Approximate values: calculated results with some random noise added.

Using approximate PBE0, we find that the (0/+) charge transition level above the VBM for magnesium replacing gallium paired with tin replacing gallium in monoclinic gallium sesquioxide is 0.47 eV.
Note on calcium replacing zirconium in monoclinic zirconium(IV) oxide (P21/c, no. 14) (remark: the host may rearrange around Ca_Zr(0)): metastable (−/0) charge transition level below the CBM with approximate HSE06 is about 3.4 eV.
Method: approximate r2SCAN; property: ΔEm for 3D migration; structure: diffusion of interstitial phosphorus in germanium(IV) oxide (P3121, no. 152, α-quartz, q = -1) (remark: In r2SCAN a form with the displaced host atom further from the guest, or the host further rearranged, lies up to 0.3 eV below the lowest compact form); value: about 2.2 eV.
This section concerns the fluorine self-interstitial in fluorite calcium difluoride (remark: the host may rearrange around F_i(+1)), whose (0/+) charge transition level below the CBM in approximate HSE06 is about 8.9 eV.
Estimated bulk-to-interface segregation energy ΔE_seg (AlAs bulk reference) for Sn in place of Al or Ga at the interface of AlAs on GaAs(001) (1.56×10¹⁴ per cm²) (approximate r2SCAN): 0.1 eV.
For a monoclinic Bi2In4S9 (101)/anosovite-type Ta3N5 (001) heterostructure, approximate r²SCAN+rVV10 with HSE06 band edges gives the ΔEc (Bi2In4S9 relative to Ta3N5) as -1.0 eV.
The partition energy ΔE_part (Si0.5Ge0.5 − Ge) that approximate HSE06 assigns to Si0.5Ge0.5 on Ge(001) with a substitutional Mg impurity (Ge or Si site) at the interface (areal density 1.55 × 10¹⁴ cm⁻²) (remark: the alloy is an ordered stand-in) is 0.4 eV.
For the ΔEc (GaAs relative to Ge) of the GaAs-on-Ge(110) heterojunction, approximate r2SCAN yields 0.27 eV.
Based on approximate dielectric-dependent hybrid+SOC, the ΔEc (Ba0.5Pb0.5Hf0.75Sn0.25O3 relative to SrSnO3) for the interface of SrSnO3 with Ba0.5Pb0.5Hf0.75Sn0.25O3 on a (001) Ba0.5Pb0.5Hf0.75Sn0.25O3 substrate (remark: this method failed a lab check: barrier for electrons) is estimated at about 1.26 eV.
Applied to calcium replacing yttrium paired with nitrogen replacing oxygen in cubic yttrium sesquioxide (Ia-3, no. 206) (remark: the host may rearrange around Ca_Y–N_O(+5); Ca_Y–N_O(+5) may not be converged), approximate r2SCAN gives the metastable (4+/5+) charge transition level above the VBM as about -0.34 eV.
Here the association energy (energy cost of separating the pair) for neutral pair from neutral constituents for aluminum replacing lanthanum paired with hafnium replacing lanthanum in A-type lanthanum sesquioxide (remark: a level of Hf_La(0) may be missing) is given by approximate HSE06 as about 0.70 eV.
